# Surrogate-model predictions for known or invented materials (not calculations)

## Zn2P3O8 [C2/m], P and Zn on each other's sites, charge: 0
ML-r²SCAN+U results
E_f (close antisite pair): 3.09 eV